Machine-learning estimates for real and hypothetical materials (not simulated directly):

Task: estimate the ML-r²SCAN+U+rVV10 result for monoclinic CdSr₃Br₂Cl₆ (C2/m).
Answer: formation enthalpy -2.4 eV atom⁻¹

Task: estimate the ML-r2SCAN meta-GGA result for a monoclinic Mg₃S₂O₉(010) slab (P2₁/m) (from the bulk band edges).
Answer: ionization potential 7.4 eV

Task: estimate the ML-DFT (PBEsol) result for orthorhombic Y₃SiSe₂ (Immm).
Answer: ρ(300 K) 18 μΩ cm

Task: estimate the ML-r²SCAN+rVV10 with HSE06 band edges result for P63mc GaN(11-20) on F-43m SiGe(110).
Answer: hole barrier from the film into the substrate -2.1 eV

Task: estimate the ML-r²SCAN and r²SCAN+rVV10 result for tetragonal GaAu₃BaS₄ (I4₁/acd).
Answer: low-frequency dielectric constant 11

Q: What does ML-r²SCAN with HSE06's shift give for As₂₅Te₂₄Se₂₉S₂₂ glass (at.%) (remark: a learned potential made the glass; this method failed a lab check)?
A: The predicted Tauc band gap is 1.1 eV.

Task: estimate the ML-r²SCAN+rVV10 result for tetragonal ZnF₂(110)/hexagonal InN(0001)A (remark: this method failed a lab check).
Answer: interfacial work of separation 1.6 J/m²

Q: What does ML-r²SCAN+U give for cubic HfMgF₆ (Fm3̄m)?
A: The valence-band hole effective mass is 4 m_0.

Task: estimate the ML-r²SCAN+rVV10 result for Be/Sr site exchange in monoclinic Be₄SrO₅ (P2₁/c) (charge: 0).
Answer: ΔE for site exchange of a nearby atom pair 5.2 eV

Q: What does ML-r2SCAN meta-GGA give for a neutral O vacancy in Ba3Y2Cu2PtO10 (C2/m) (O-rich)?
A: The E_f is 2.7 eV.

Task: estimate the ML-r²SCAN+rVV10 result for (Bi₂O₃)₀.₅₄(B₂O₃)₀.₄₆ glass (remark: a learned potential made the glass).
Answer: material density 6.7 g/cm^3

Q: What does ML-r2SCAN meta-GGA give for a tetragonal SnCu₆Ge(110) slab (P4̄)?
A: The workfunction is 4.5 eV.

Q: What does ML-r²SCAN+rVV10 give for TiN(001) on MgSiN2(010) (β-NaFeO2 structure) (remark: this method failed a lab check)?
A: The interfacial work of separation is 1.4 J/m².

Q: What does ML-HSE06 + spin-orbit coupling give for the AlP/AlₓGa₁₋ₓP (x = 0.75) heterojunction on GaAs(001) (remark: this method failed a lab check)?
A: The electron barrier from the first layer into the second layer is 0.1 eV.

Task: estimate the ML-r²SCAN with HSE06 band edges result for barium-site lanthanum (La_Ba) in orthorhombic barium orthosilicate (Ba₂SiO₄) (Pnma) (in the growth that favours it most) (remark: further charges may be stable).
Answer: energy of defect formation with the Fermi level at the gap centre -0.9 eV

Q: What does ML-r2SCAN meta-GGA give for a hexagonal Au₃Ag₃Ga₁₁Y₁₀(0001) slab (P6̄m2)?
A: The surface energy is 1.3 J/m².

Q: What does ML-HSE06 hybrid DFT give for triclinic SrCuC₂O₆ (P1̄)?
A: The electronic part of the relative permittivity (ε_el) is 2.9.

Q: What does ML-r²SCAN+rVV10 with HSE06 band edges give for S vacancy in In2GeS (I-42d) (in the growth that favours it most) (remark: further charges may be stable)?
A: The energy of defect formation with the Fermi level at the gap centre is 1.2 eV.

Task: estimate the ML-r²SCAN+rVV10 with HSE06 band edges result for a missing zirconium atom (V_Zr) in monoclinic Zr₂TeSe₆ (C2/m) (in the growth that favours it most) (remark: further charges may be stable).
Answer: energy of defect formation with the Fermi level at the gap centre 1.1 eV

Q: What does ML-r²SCAN with HSE06's shift give for Ga₂₈Te₂₅Se₄₇ glass (at.%) (remark: a learned potential made the glass; this method failed a lab check)?
A: The predicted Tauc band gap is 1.0 eV.

Task: estimate the ML-HSE06 + spin-orbit coupling result for the CdₓMg₁₋ₓSe (x = 0.125)/In₀.₃₁₂₅Ga₀.₆₈₇₅As₀.₁₂₅P₀.₈₇₅ heterojunction on In₀.₇₅Ga₀.₂₅P(001) (remark: this method failed a lab check).
Answer: hole barrier from the first layer into the second layer -1.3 eV

Task: estimate the ML-r²SCAN+rVV10 result for double-layer NbTe₂ (remark: this method failed a lab check).
Answer: work of adhesion 0.45 J/m²

Task: estimate the ML-r2SCAN meta-GGA result for PtBi2 on AlN(0001).
Answer: interfacial energy σ 2.2 J/m²

Task: estimate the ML-r²SCAN+rVV10 result for an orthorhombic Ag₂GaIn₇S₆(100) slab (Pmmn).
Answer: workfunction 4.5 eV

Q: What does ML-BEEF-vdW, on RPBE's structures give for the (100) surface of Cu2MgGeSe4 (P-1)?
A: The ΔE_CO* (BEEF-vdW) is -0.6 eV.

Task: estimate the ML-HSE06 hybrid DFT result for tetragonal MgBeSi₂As₄ (I4̄2m).
Answer: predicted VBM–CBM gap 0.8 eV

Q: What does ML-r2SCAN meta-GGA give for tetragonal W₄NbSi₁₀ (I4/mmm)?
A: The predicted VBM–CBM gap is 0.0 eV.

Task: estimate the ML-r2SCAN meta-GGA result for rhombohedral V₁₄Zr₁₁LiN₁₉ (R3m).
Answer: ρ(300 K) 72 μΩ cm

Q: What does ML-r²SCAN+rVV10, quasi-harmonic to first order give for monoclinic PdKRbTeO₅ (C2/m)?
A: The direction-averaged linear expansion coefficient α_L(300 K) computed with the r2SCAN functional is 14 10⁻⁶/K.

Task: estimate the ML-r2SCAN meta-GGA result for a MoN contact on ZnO(101̄0).
Answer: interfacial energy σ -2.4 J/m²

Q: What does ML-r2SCAN meta-GGA give for a hexagonal Ti₄C₂SbSe(112̄0) slab (P6̄m2)?
A: The workfunction is 3.6 eV.

Q: What does ML-HSE06 + spin-orbit coupling give for the InₓGa₁₋ₓAs (x = 0.3125)/MgS₁₋ₓSeₓ (x = 0.5625) heterojunction on In₀.₆₂₅Al₀.₃₇₅As(001) (remark: this method failed a lab check)?
A: The electron barrier from the first layer into the second layer is 1.1 eV.